All results below come from a machine-learned surrogate that estimates what the named method would give; none is a calculation or measurement. Some random noise has been added.

Surrogate HSE06 predicts the binding energy for an interstitial F atom with Bi on the F sublattice as its nearest neighbour in fluorite CaF2 (remark: all defects neutral) to be 3.4 eV.
In the surrogate HSE06 description of monoclinic HfO2 with one La atom in place of a host Hf atom sitting right next to substitutional C on the O site (remark: all defects neutral), the binding energy is 1.4 eV.
Surrogate HSE06 predicts the pair dissociation energy (energy needed to split the neutral pair into isolated neutral defects) for Al occupying one Hf site and the Pd-on-Hf substitution side by side in HfO2 (Pca21) to be 1.0 eV.
Checked the surrogate HSE06 binding energy (neutral pair relative to its separate neutral parts, positive if bound) for one S atom in place of a host As atom with W at an interstitial site as its nearest neighbour in BAs and got about 0.7 eV.
The surrogate HSE06 result for the neutral-state binding energy of a complex of the V_Si defect and substitutional Re on the Si site at nearest-neighbour separation in 4H-SiC is 1.6 eV.
The short answer is that the surrogate HSE06 binding energy (drop in energy from two distant neutral defects to one neutral pair) for S at an interstitial site next to the Si_O substitutional defect in Y2O3 is 3.2 eV.
In the surrogate HSE06 description of the Mn_i defect and Ta on the Ga sublattice on neighbouring sites in zinc-blende GaAs, the pairing energy (isolated neutral defects minus neutral pair, positive if bound) is 1.8 eV.
Surrogate HSE06 predicts the binding energy (drop in energy from two distant neutral defects to one neutral pair) for the nearest-neighbour pair of interstitial H and one Ru atom in place of a host Sn atom in SnO to be 2.02 eV.
Surrogate HSE06 | a defect pair in bulk hexagonal BN with an empty B lattice site next to P on the B sublattice | pair binding energy (neutral charge states, negative if unbound) | about 5.3 eV
This section concerns Ba substituting for Si next to substitutional Y on the Si site in 4H-SiC (remark: all defects neutral), whose binding energy in surrogate HSE06 is -0.20 eV.
For H on the O sublattice in the first coordination shell of Bi on the Sc sublattice in bixbyite Sc2O3, we find the surrogate HSE06 binding energy (drop in energy from two distant neutral defects to one neutral pair) to be about 3.4 eV.
If you need the neutral complex binding energy for the first-neighbour pair formed by substitutional Ba on the Ga site and an interstitial Sc atom in Ga2O3 (C2/m), surrogate HSE06 gives about 4.67 eV.
Surrogate HSE06 puts the pairwise binding energy for an extra W atom between lattice sites in the first coordination shell of Bi substituting for Sr in tetragonal SrTiO3 (remark: all defects neutral) at about 1.5 eV.
